Crystal	Symmetry	Theory	Result
cubic CaS(100) covered by cubic ZnS(111)A	-	ML-r2SCAN+rVV10	shortest distance across 2.39 Å
orthorhombic BaTb<sub>2</sub>S<sub>4</sub>	Pnma	ML-r2SCAN+rVV10	Poisson ratio 0.270
monoclinic Si<sub>2</sub>Sn<sub>4</sub>GeBi<sub>2</sub>O<sub>12</sub>	C2	ML-DFT (r2SCAN)	distance to the next valence band 0.258 eV
tetragonal Ba<sub>2</sub>ZrSe<sub>2</sub>S<sub>2</sub>	I4/mmm	ML-r2SCAN+rVV10 shifted to the HSE06 gap	refractive index at 589 nm (across c) 3.02
rhombohedral NaIn	R3	ML-DFT (r2SCAN)	universal anisotropy index 0.46
Sc12IrIn3	P4/mmm	ML-DFT (r2SCAN)	reflectance (dip in reflectance) 37.6 %
rhombohedral NaBe<sub>4</sub>As<sub>3</sub>	R-3m	ML-DFT (r2SCAN)	cohesive energy 3.45 eV/atom
orthorhombic Fe<sub>2</sub>MnIr<sub>3</sub>	Cmmm	ML-DFT (r2SCAN)	largest spin moment within a sphere 3.50 μB